To the reader: each result here is what a machine-learned model estimates the named functional would give, not a calculation or measurement. Some random noise has been added.

Question: For the Pt(111)-on-lithium niobate-type LiNbO3(11-20) interface carrying Cl at an areal density of 12.2 nm^-2 (remark: this method failed a lab check: a work of adhesion's change between two substrates), what is the work of separation (relaxed separated slabs minus the joined interface, per unit area, with the impurity on its preferred side) in estimated r2SCAN+rVV10? Answer: 0.8 J/m2.
The short answer is that the estimated r2SCAN+rVV10 relaxed work of separation (impurity left on the energetically preferred surface) for Pb(111) bonded to Si-ended RuSi(111) (caesium chloride structure) with 8.8 atoms/nm² of Mg in between (remark: this method has passed no lab check, and failed one on pairs that react) is 1.41 J/m².
For a system consisting of Cu3Au(111) on tetragonal zirconia-type ZrO2(101) with C at a dose of 3.7e14 cm^-2 between them (remark: not checked against measurements), the estimated r2SCAN relaxed separation work is 0.77 J/m².
The predicted relaxed work of separation (impurity left on the energetically preferred surface) for an interface holding 7.5e14 atoms/cm² of H between Na(110) and Si-ended CoSi(111) (FeSi structure) (remark: not checked against measurements), using estimated r2SCAN, is about 1.21 J/m².
Based on estimated r2SCAN+rVV10, the relaxed separation work for CoAl(110) deposited over a sheet density of 9.8e14 N atoms per cm² on Mo-ended A15-type Mo3Si(001) (remark: this method has passed no lab check, and failed one on pairs that react) is estimated at 2.7 J/m2.
In the estimated r2SCAN description of Ag(111) on γ-LiAlO2-type LiAlO2(100) with 12.5 atoms of F per square nanometre between them (remark: not checked against measurements), the film-substrate work of separation (including relaxation, with the impurity remaining on the surface where it is more stable) is about 0.6 J/m².
For the Ni(111)/spinel-type MgGa2O4(001) junction incorporating an amount of B equivalent to 0.21 ML (remark: not checked against measurements), the estimated r2SCAN relaxed work of separation (cost per unit area of detaching the film, with the impurity on the more favourable face) is about 1.7 J/m2.
Modelling a film of Ir(111) on A-type sesquioxide-type La2O3(0001) with an amount of C equivalent to 0.44 ML at the interface (remark: this method failed a lab check: a work of adhesion's change between two substrates) with estimated r2SCAN+rVV10, one finds that the work of separation (relaxed, with the impurity staying on whichever surface gives the lower energy) is 1.55 J/m2.
The estimated r2SCAN+rVV10 functional places the interfacial work of separation for a layer of Au(111) on a substrate of Pd-ended PdCoO2(0001) (delafossite structure) with 4.2e14 O atoms per square centimetre sandwiched between them (remark: this method has passed no lab check, and failed one on pairs that react) at 1.6 J/m2.
The estimated r2SCAN result for the relaxed separation work (lower of the values for leaving the impurity on the film or on the substrate) of Al3Sc(111) on TiSi2(001) (C49 structure) with B at an areal density of 10.5 nm^-2 where the two meet (remark: not checked against measurements) is 2.2 J/m².
The table lists the estimated r2SCAN relaxed film-substrate work of separation for an overlayer of Cu(111) on Hf-ended aluminium diboride-type HfB2(0001) with 2.6e14 N atoms per square centimetre at the buried interface (remark: not checked against measurements) as 3.4 J/m2.
Note on zircon-type YVO4(100) coated with Re(0001), with B at a dose of 4.5e14 cm^-2 at the boundary (remark: this method failed a lab check: a work of adhesion's change between two substrates): relaxed work of separation with estimated r2SCAN+rVV10 is 1.15 J/m2.
Modelling Pt(001) bonded to rutile-type IrO2(110) with B at 13.0 atoms per nm² in between (remark: not checked against measurements) with estimated r2SCAN, one finds that the relaxed work of separation is about 2.6 J/m2.
